Machine-learning estimates for known or invented materials (not calculations).

We ran ML-DFT-r2SCAN on ClPd₆Sn₆ [Immm] and found that its reflectance (550 nm) is 56.8 %.
We ran ML-DFT-r2SCAN on AgAu4In [C2/m] and found that its reflectance (550 nm) is 71.6 %.
When Co₃FeV₃Hf [Immm] is calculated with ML-DFT-r2SCAN, the reflectance (550 nm) is 57.5 %.
We ran ML-DFT-r2SCAN on TmP₂ [Pnma] and found that its reflectance (550 nm) is 40.3 %.
We ran ML-DFT-r2SCAN on GaRhNd [P6̄2c] and found that its reflectance (550 nm) is 52.1 %.
We ran ML-DFT-r2SCAN on Pt₂CrMg₃Y₃ [P2₁2₁2₁] and found that its reflectance (550 nm) is 57.1 %.
We ran ML-DFT-r2SCAN on AuPt₁₄Ir₅Ni [P2₁/m] and found that its reflectance (550 nm) is 74.6 %.
We ran ML-DFT-r2SCAN on PtRh₂Na [Im3̄m] and found that its reflectance (550 nm) is 74.7 %.